Machine-learning estimates, not calculations

With ML-predicted r²SCAN+rVV10, we obtain for P63/mmc PtSb(10-10) on Fm-3m ScS(100) a work of separation of 1.12 J/m².
With ML-predicted r²SCAN+rVV10, we obtain for a hexagonal Ti (0001)/cubic Ba₃SnO (100) stack a work of separation of 2 J/m².
With ML-predicted r²SCAN+rVV10, we obtain for a tetragonal PdHg (111)/tetragonal CuInTe₂ (110) stack (remark: this method failed a lab check: work of separation) a work of separation of 1.35 J/m².
Calculations on Cmcm BaPd(010) on Pm-3m LaPd3(100) with ML-predicted r²SCAN+rVV10 yield a work of separation of 1.82 J/m².
Calculations on a tetragonal Zr₃Te (110)/cubic Al (100) stack with ML-predicted r²SCAN+rVV10 yield a work of separation of 3.51 J/m².
With ML-predicted r²SCAN+rVV10, we obtain for a cubic HfC (100)/hexagonal NiSb (101̄1) stack a work of separation of 2.22 J/m².
With ML-predicted r²SCAN+rVV10, we obtain for a cubic HfO₂ (110)/trigonal Tm₂O₂S (0001) stack a work of separation of 1.89 J/m².
With ML-predicted r²SCAN+rVV10, we obtain for a hexagonal Ni₃N (112̄1)/orthorhombic RuB₂ (100) stack a work of separation of 4.09 J/m².